ML-r²SCAN, quasi-harmonic to first order gives Ti$_3$Mo$_2$Pt (P4/mmm) an average linear CTE at room temperature (r2SCAN) of 7.7 ×10⁻⁶ K⁻¹.
ML-r²SCAN+rVV10 predicts that the (0001) facet of CoIr$_2$SeS$_3$ (R$\bar{3}$m) has a specific surface energy of 1.13 J/m².
ML-r2SCAN meta-GGA gives a-Bi$_{37.2}$Te$_{2.4}$O$_{60.5}$ (remark: a learned potential made the glass) a static relative permittivity ε$_r$ of 25.7.
ML-r²SCAN+rVV10 predicts that Lu$_2$SiAgAs$_5$Se$_{14}$ (C2/c) (remark: without LO-TO splitting) has a highest-frequency Γ mode without LO–TO splitting of 381 1/cm.
ML-r²SCAN+rVV10 gives a-Ca$_{28.1}$Al$_{8.5}$Zr$_{6.7}$Sr$_{1.3}$O$_{55.5}$ (remark: a learned potential made the glass) a ΔE$_{form}$ of -3.27 eV atom⁻¹.
ML-r2SCAN meta-GGA gives TmNbIr2Sb2 (I-42d) (temperature: 300) an average lattice thermal conductivity κ$_L$ at room temperature without isotope scattering (Boltzmann transport equation, r2SCAN) of 9.4 W m-1 K-1.
ML-r²SCAN+rVV10 with HSE06 band edges gives the Cu$_3$Au(111)/1L-MoSSe (S side down) contact (remark: this method failed a lab check) a φ$_{Bn}$ of 0.39 eV.
ML-r²SCAN, quasi-harmonic to first order predicts that G-phase Sc$_6$Ni$_{16}$Ge$_7$ has an average linear CTE at room temperature (r2SCAN) of 11.3 ×10⁻⁶ K⁻¹.
ML-r2SCAN meta-GGA gives CeHf$_2$Fe$_9$Sb$_4$ (F$\bar{4}$3m) (remark: without LO-TO splitting) a highest-frequency Γ mode without LO–TO splitting of 268 1/cm.
ML-r²SCAN+rVV10 gives a film of YGe$_3$(001) on ZnF$_2$(100) (remark: this method failed a lab check) a work of separation of 1.16 J/m².
ML-r²SCAN with HSE06 band edges predicts that ScRu on AlGaN2(10-10) (remark: this method failed a lab check) has a φ$_{Bn}$ of 1.70 eV.
ML-r2SCAN meta-GGA gives Y$_8$P$_4$Se$_3$ (C2/m) a shear modulus μ of 52 GPa.
ML-r2SCAN meta-GGA gives Ca$_3$USc$_2$As$_6$ (C2/m) (remark: without LO-TO splitting) a highest-frequency Γ mode without LO–TO splitting of 262 1/cm.
ML-r2SCAN meta-GGA predicts that La$_9$Tc$_3$N$_2$ (P$\bar{3}$m1) has a plasma energy of 2.40 eV.
ML-r²SCAN+rVV10 with HSE06 band edges gives an Ir(111) coating on Sn-terminated CaSnO$_3$(010) (orthorhombic perovskite type) a φ$_{Bn}$ of 1.80 eV.
ML-r2SCAN meta-GGA predicts that LaZr$_2$Pt$_3$ (P4/mmm) has a formation energy per atom of -1.06 eV atom⁻¹.
ML-r²SCAN+rVV10 gives amorphous germanium-selenium-sulfur (44 at.% Ge, 51 at.% Se and 5 at.% S) (remark: a learned potential made the glass) a mass density of 4.51 g/cm3.
ML-r²SCAN+rVV10 gives Be8Zn4P9 (C2221) (remark: without LO-TO splitting) a highest-frequency Γ mode without LO–TO splitting of 597 1/cm.
ML-r²SCAN+rVV10 gives BiRhS (P422) (temperature: 300) an average lattice thermal conductivity κ$_L$ at room temperature without isotope scattering (Boltzmann transport equation, r2SCAN) of 14.1 W m-1 K-1.
ML-HSE06 hybrid DFT gives the Se self-interstitial in Mg$_4$P$_6$N$_{12}$Se (I$\bar{4}$3m) (remark: further charges may be stable) a transition level ε(+/0) measured from the VBM of 1.17 eV.
ML-r²SCAN+rVV10 with HSE06 band edges predicts that a GaP(111)B/LiI(100) stack has a valence band offset (film relative to the substrate) of 1.28 eV.
an ML model of the study of adsorption in HSE06+D4 (starting from r²SCAN's structures) predicts that the (001) surface of InGa2AlO6 (Pmma) has an E$_{ads}$ of OH (HSE06+D4) of 2.10 eV.
ML-r²SCAN with hybrid band edges gives the Ge$_{0.6}$Be$_{0.4}$O$_{1.6}$/4H-SiC insulator-semiconductor interface (remark: a learned potential made the glass; this method failed a lab check) a conduction band offset (insulator relative to the semiconductor) of 0.35 eV.
ML-r2SCAN meta-GGA gives the W$_3$Ta/HfO$_2$ interface, interfacial oxygen 7 nm⁻² (remark: a learned potential made the glass) an unrelaxed work of separation of 3.11 J/m².
ML-HSE06 hybrid DFT gives Pr$_2$Si$_2$O$_7$ (P$\bar{1}$) (remark: without LO-TO splitting) a highest-frequency Γ mode without LO–TO splitting of 1053 1/cm.
ML-r2SCAN meta-GGA gives Ga$_2$Si$_5$Mo$_2$Pt$_2$ (I4/mmm) a compression modulus of 183 GPa.
ML-r²SCAN+rVV10 with HSE06 band edges predicts that Co(0001) on ZnF2(110) (rutile structure) has a φ$_{Bn}$ of 1.70 eV.
ML-r²SCAN+rVV10 gives amorphous Sb86Al14 oxide (remark: a learned potential made the glass) a mass density of 5.48 g/cm3.
ML-r²SCAN+rVV10 gives SnAuCuSiSe4 (I-4) a formation energy per atom of -0.26 eV atom⁻¹.
ML-r2SCAN meta-GGA predicts that MgGa10O16 (R3m) has an average linear thermal expansion coefficient at room temperature of 5.9 ×10⁻⁶ K⁻¹.
ML-r2SCAN meta-GGA predicts that KBiF₄ (I4₁/a) (T/K = 300) has a lattice thermal conductivity without isotope scattering of 1.23 W m-1 K-1.
ML-r²SCAN, quasi-harmonic to first order gives ErGa$_6$Al$_6$ (Immm) an average linear CTE at room temperature (r2SCAN) of 18.1 ×10⁻⁶ K⁻¹.